A fitted model's guesses for real and hypothetical materials (not first-principles results).

Within ML-r2SCAN+rVV10, a neutral S vacancy defect (v(S)) in KRbAs2S4 (space group C2) (S-rich) is found to have an E_f of 1.1 eV.
Within ML-r2SCAN, a neutral Al vacancy defect (v(Al)) in Al4MnIr2 (space group R-3m) (Al-rich) is found to have an E_f of 2.5 eV.
A neutral Bi vacancy defect (v(Bi)) in Bi2La4N (space group P21/m) (Bi-rich) was studied in ML-r2SCAN, where its E_f equals 3.4 eV.
Within ML-r2SCAN, a neutral N vacancy in Co5FeZn6N12 (space group P4mm) (N-rich) is found to have an E_f of -0.2 eV.
Within ML-r2SCAN, a neutral Mg vacancy defect (v(Mg)) in Rh5Mg2OB2 (space group P4/mbm) (Mg-rich) is found to have an E_f of 3.4 eV.
A neutral O vacancy defect (v(O)) in PbTi4O3 (space group P63/mmc) (O-rich) was studied in ML-r2SCAN, where its E_f equals 4.8 eV.
Within ML-r2SCAN, a neutral N vacancy defect (v(N)) in GaTa3YN7 (space group Cm) (N-rich) is found to have an E_f of 1.8 eV.
A neutral O vacancy defect (v(O)) in Mo3La2O12 (space group Pbcn) (O-rich) was studied in ML-r2SCAN, where its E_f equals 5.2 eV.
A neutral Sr vacancy defect (v(Sr)) in Rh6SrSiP3 (space group P-6m2) (Sr-rich) was studied in ML-r2SCAN, where its E_f equals 3.0 eV.
A neutral Ge vacancy defect (v(Ge)) in YGe2Si6O (space group R-3m) (Ge-rich) was studied in ML-r2SCAN, where its E_f equals 3.1 eV.
A neutral Al vacancy defect (v(Al)) in Co2AlW2 (space group I-4m2) (Al-rich) was studied in ML-r2SCAN, where its E_f equals 3.2 eV.
A neutral Th vacancy in LiGaThCl6 (space group P-31c) (Th-rich) was studied in ML-r2SCAN+rVV10, where its E_f equals 10.8 eV.
Within ML-r2SCAN, a neutral O vacancy defect (v(O)) in YPO4 (space group I41/amd) (O-rich) is found to have an E_f of 5.4 eV.
Within ML-r2SCAN+rVV10, a neutral Te vacancy defect (v(Te)) in Ca2Te11Os2Ru2Pb (space group P-1) (Te-rich) is found to have an E_f of 2.3 eV.
A neutral Rh vacancy defect (v(Rh)) in Al2RhSc (space group Pnma) (Rh-rich) was studied in ML-r2SCAN, where its E_f equals 3.4 eV.
Within ML-r2SCAN, a neutral Ti vacancy defect (v(Ti)) in Ti21Zr2B6 (space group Fm-3m) (Ti-rich) is found to have an E_f of 1.1 eV.
Within ML-r2SCAN, a neutral O vacancy defect (v(O)) in LiPTeO5 (space group P-1) (O-rich) is found to have an E_f of 3.6 eV.
Within ML-HSE06, a neutral Se vacancy defect (v(Se)) in TlCd2AgSe4 (space group I-42m) (Se-rich) is found to have an E_f of 1.8 eV.
A neutral Ca vacancy defect (v(Ca)) in Pt3Co2Ca (space group P6/mmm) (Ca-rich) was studied in ML-r2SCAN, where its E_f equals 4.1 eV.
Within ML-HSE06, a neutral S vacancy defect (v(S)) in CoAg2GeS4 (space group Pmn21) (S-rich) is found to have an E_f of 1.9 eV.
A neutral Pd vacancy defect (v(Pd)) in Pd6PtLa (space group P4/mmm) (Pd-rich) was studied in ML-r2SCAN, where its E_f equals 0.7 eV.
Within ML-r2SCAN, a neutral Ga vacancy defect (v(Ga)) in Ga3Pt2 (space group P63/mmc) (Ga-rich) is found to have an E_f of 1.4 eV.
A neutral La vacancy defect (v(La)) in LaCH4 (space group Pnma) (La-rich) was studied in ML-r2SCAN, where its E_f equals 3.8 eV.
A neutral Te vacancy defect (v(Te)) in Mg11Sb4Te5 (space group C2/m) (Te-rich) was studied in ML-r2SCAN, where its E_f equals 3.7 eV.